Machine-learning estimates, not calculations

- corundum (Al2O3), substitutional Cu on the Al site directly beside a vacancy left by a missing O atom: surrogate HSE06 (remark: shallow levels aren't counted) transition level above valence band (+2/+1) 0.7 eV
- Hf0.5Zr0.5O2 in hafnia's polar orthorhombic form, with Hf and Zr in alternate (001) planes, Li atom occupying a Zr site paired with Zn on the Hf site: ML-estimated HSE06 (remark: shallow levels aren't counted) transition level above valence band (0/-1) 1.02 eV
- InGaZnO4 (P2/m), Hf on Ga's site next to Mn on In's site, an ordered alloy: ML-HSE06 (remark: shallow levels aren't counted) transition level above valence band (+2/+1) 0.58 eV
- C-type Sc2O3, Ba-on-Sc substitution adjacent to the Mg-on-Sc substitution: ML-predicted HSE06 (remark: shallow levels aren't counted) transition level above valence band (+1/0) 0.62 eV
- monoclinic HfO2 (P21/c), Na_Hf-Si_Hf pair: estimated HSE06 (remark: shallow levels aren't counted) (-1/-3) level measured from the valence band maximum 1.86 eV
- wurtzite AlN, complex of Na occupying one Al site and Na occupying one Al site at nearest-neighbour separation: surrogate HSE06 (remark: shallow levels aren't counted) ε(+1/0) above the valence band maximum 0.36 eV
- α-quartz SiO2 (P3221), H_i-Li_i pair: surrogate HSE06 (remark: shallow levels aren't counted) (+2/0) level measured from the valence band maximum 3.59 eV
- diamond, Al on the C sublattice next to F substituting for C: estimated HSE06 (remark: shallow levels aren't counted) thermodynamic -2/-3 level above the valence band 5.14 eV
- 4H-SiC, Li-on-Si substitution next to P substituting for C: ML-estimated HSE06 (remark: shallow levels aren't counted) transition level above valence band (0/-1) 1.06 eV
- 2H-MoS2 (P63/mmc), Na substituting for Mo next to substitutional O on the S sublattice: estimated HSE06 (remark: shallow levels aren't counted) -2/-3 charge-state transition energy above the VBM 1.06 eV
- monoclinic ZrO2, Fe on Zr's site next to P on Zr's site: ML-predicted HSE06 (remark: shallow levels aren't counted) ε(0/-1) above the valence band maximum 3.02 eV
- ceria (CeO2), complex of Be at a Ce site and interstitial H: ML-estimated HSE06 (remark: shallow levels aren't counted) +1/-1 level relative to the VBM 1.19 eV
- zinc-blende GaP, N_i interstitial beside titanium substituting for gallium: estimated HSE06 (remark: shallow levels aren't counted) position of the 0/-1 level above the VBM 1.6 eV
- wurtzite GaN, V_N-V_N pair: surrogate HSE06 (remark: shallow levels aren't counted) thermodynamic +2/+1 level above the valence band 2.4 eV
- Si2N2O (Cmc21), Sc_Si substitutional defect adjacent to C substituting for N: ML-HSE06 (remark: shallow levels aren't counted) energy of the +1/0 transition above the valence band top 0.49 eV
- rutile GeO2, single P atom replacing Ge and Sb on the Ge sublattice on neighbouring sites: ML-predicted HSE06 (remark: shallow levels aren't counted) +2/0 charge-state transition energy above the VBM 3.18 eV